Gd2Mo3O12 (space group Ia-3d), O vacancy, in the growth that favours it most
functional: ML-r²SCAN with HSE06 band edges
remark: further charges may be stable
energy of defect formation with the Fermi level at the gap centre: 0.9 eV

CsScS₂ (space group R3̄m), missing Sc atom, growth conditions giving the lowest defect formation energy
functional: ML-r²SCAN+rVV10 with HSE06 band edges
remark: further charges may be stable
energy of defect formation with the Fermi level at the gap centre: 2.5 eV

RbOH·3H₂O (space group P2₁/c), missing O atom, growth conditions giving the lowest defect formation energy
functional: ML-r²SCAN+rVV10 with HSE06 band edges
remark: further charges may be stable
energy of defect formation with the Fermi level at the gap centre: 1.2 eV

ScVO₄ (scandium vanadate) (space group I4₁/amd), Ti on the Sc site
functional: an ML model of the study of a defect (r²SCAN, against HSE06's band edges)
remark: further charges may be stable
mid-gap defect formation energy in the most favourable chemical-potential limit: -0.3 eV

SrLaAgS₃ (space group C2/m), Mg on the La site
functional: an ML model of the study of a defect (r²SCAN+rVV10, against HSE06's band edges)
remark: further charges may be stable
mid-gap defect formation energy in the most favourable chemical-potential limit: 0.7 eV

Sr₄Zr₃O₁₀ (space group I4/mmm), H on the O site, growth conditions giving the lowest defect formation energy
functional: ML-r²SCAN with HSE06 band edges
remark: further charges may be stable
energy of defect formation with the Fermi level at the gap centre: -0.3 eV

LaOCl (space group P4/nmm), interstitial Se
functional: an ML model of the study of a defect (r²SCAN+rVV10, against HSE06's band edges)
remark: further charges may be stable
mid-gap defect formation energy in the most favourable chemical-potential limit: 4.3 eV

Na₄U₂TiB₄PbO₁₇ (space group P1̄), missing O atom, growth conditions giving the lowest defect formation energy
functional: ML-r²SCAN with HSE06 band edges
remark: further charges may be stable
energy of defect formation with the Fermi level at the gap centre: 0.6 eV

Li₄CoFeS₄ (space group I4̄), Si on the S site
functional: an ML model of the study of a defect (r²SCAN+rVV10, against HSE06's band edges)
remark: further charges may be stable
mid-gap defect formation energy in the most favourable chemical-potential limit: 3.7 eV

SbAsS3 (space group P-1), S on As's site, in the growth that favours it most
functional: ML-r²SCAN+rVV10 with HSE06 band edges
remark: further charges may be stable
energy of defect formation with the Fermi level at the gap centre: 1.0 eV

Cd₇ZnTe₈ (space group F4̄3m), As in an interstitial position
functional: an ML model of the study of a defect (r²SCAN+rVV10, against HSE06's band edges)
remark: further charges may be stable
mid-gap defect formation energy in the most favourable chemical-potential limit: 2.3 eV

BaTi₅O₁₁ (barium pentatitanate) (space group P2₁/c), I on the Ba site
functional: an ML model of the study of a defect (r²SCAN, against HSE06's band edges)
remark: further charges may be stable
mid-gap defect formation energy in the most favourable chemical-potential limit: 1.5 eV

NdCrSe₃ (space group Pnma), H in an interstitial position
functional: an ML model of the study of a defect (r²SCAN+rVV10, against HSE06's band edges)
remark: further charges may be stable
mid-gap defect formation energy in the most favourable chemical-potential limit: 1.6 eV

GeMgO₃ (space group P2₁/m), Zn on the Mg site, growth conditions giving the lowest defect formation energy
functional: ML-r²SCAN+rVV10 with HSE06 band edges
remark: further charges may be stable
energy of defect formation with the Fermi level at the gap centre: 0.1 eV

Mg₇In₁₀Ga₇BiTe₃₄ (space group I4̄), Co on the Ga site, growth conditions giving the lowest defect formation energy
functional: ML-r²SCAN+rVV10 with HSE06 band edges
remark: further charges may be stable
energy of defect formation with the Fermi level at the gap centre: 0.8 eV

Y₃ScO₆ (space group R3̄), N on the O site, growth conditions giving the lowest defect formation energy
functional: ML-r²SCAN with HSE06 band edges
remark: further charges may be stable
energy of defect formation with the Fermi level at the gap centre: 1.5 eV

BaSiNiO₄ (space group I4/mmm), P on the Si site
functional: an ML model of the study of a defect (r²SCAN, against HSE06's band edges, with one trapped carrier's self-interaction removed)
remark: further charges may be stable
mid-gap defect formation energy in the most favourable chemical-potential limit: 0.2 eV

Rb₂Pd₃Se₄ (space group Fddd), Rh on the Se site, growth conditions giving the lowest defect formation energy
functional: ML-r²SCAN+rVV10 with HSE06 band edges
remark: further charges may be stable
energy of defect formation with the Fermi level at the gap centre: 2.0 eV

Sc₃GaP₄ (space group P4̄3m), native Sc interstitial, growth conditions giving the lowest defect formation energy
functional: ML-r²SCAN with HSE06 band edges
remark: further charges may be stable
energy of defect formation with the Fermi level at the gap centre: 1.8 eV

WMoO₆ (space group Amm2), Cl on the O site, growth conditions giving the lowest defect formation energy
functional: ML-r²SCAN with HSE06 band edges
remark: further charges may be stable
energy of defect formation with the Fermi level at the gap centre: 0.5 eV

Au₂GeSnS₄ (space group Pmn2₁), antisite Au on the Sn sublattice, growth conditions giving the lowest defect formation energy
functional: ML-r²SCAN with HSE06 band edges
remark: further charges may be stable
energy of defect formation with the Fermi level at the gap centre: 0.6 eV

BaBi₂B₄O₁₀ (space group P2₁/c), Y on the Bi site, growth conditions giving the lowest defect formation energy
functional: ML-r²SCAN with HSE06 band edges
remark: further charges may be stable
energy of defect formation with the Fermi level at the gap centre: 0.6 eV

Cu4HfO4 (space group Immm), Hf vacancy, in the growth that favours it most
functional: ML-r²SCAN with HSE06 band edges
remark: further charges may be stable
energy of defect formation with the Fermi level at the gap centre: 1.9 eV

Mg2Zn3SeS4 (space group I-4m2), Al on Mg's site, in the growth that favours it most
functional: ML-r²SCAN with HSE06 band edges
remark: further charges may be stable
energy of defect formation with the Fermi level at the gap centre: -0.5 eV

SnC (space group P63mc), Hf on Sn's site, in the growth that favours it most
functional: ML-r²SCAN with HSE06 band edges
remark: further charges may be stable
energy of defect formation with the Fermi level at the gap centre: 1.6 eV

ZnGeF6 (space group R-3), interstitial F, in the growth that favours it most
functional: ML-r²SCAN with HSE06 band edges
remark: further charges may be stable
energy of defect formation with the Fermi level at the gap centre: 2.1 eV

Cd₄ZnTe₅ (space group R3m), vanadium on the Zn site
functional: an ML model of the study of a defect (r²SCAN+rVV10, against HSE06's band edges, with one trapped carrier's self-interaction removed)
remark: further charges may be stable
mid-gap defect formation energy in the most favourable chemical-potential limit: 0.9 eV

Ag₂ZnSiTe₄ (space group I4̄), Mn on the Zn site, growth conditions giving the lowest defect formation energy
functional: ML-r²SCAN+rVV10 with HSE06 band edges
remark: further charges may be stable
energy of defect formation with the Fermi level at the gap centre: -0.1 eV

BaYF₅ (space group C2/c), La on the Ba site, growth conditions giving the lowest defect formation energy
functional: ML-r²SCAN with HSE06 band edges
remark: further charges may be stable
energy of defect formation with the Fermi level at the gap centre: -2.5 eV

Y₁₀Se₁₉ (space group P4₂/n), N on the Se site, growth conditions giving the lowest defect formation energy
functional: ML-r²SCAN+rVV10 with HSE06 band edges
remark: further charges may be stable
energy of defect formation with the Fermi level at the gap centre: 2.7 eV

Cu₂ZnSiTe₄ (space group I4̄2m), N on the Te site, growth conditions giving the lowest defect formation energy
functional: ML-r²SCAN+rVV10 with HSE06 band edges
remark: further charges may be stable
energy of defect formation with the Fermi level at the gap centre: 3.1 eV

Ba₃Al₂SnMo₃O₁₇ (space group Pa3̄), C on the O site, growth conditions giving the lowest defect formation energy
functional: ML-r²SCAN with HSE06 band edges
remark: further charges may be stable
energy of defect formation with the Fermi level at the gap centre: 4.8 eV